crystal  symmetry  method  formation energy from the elements [eV/atom]
Tm(OH)2Cl  P21/m  ML-r2SCAN+rVV10  -2.37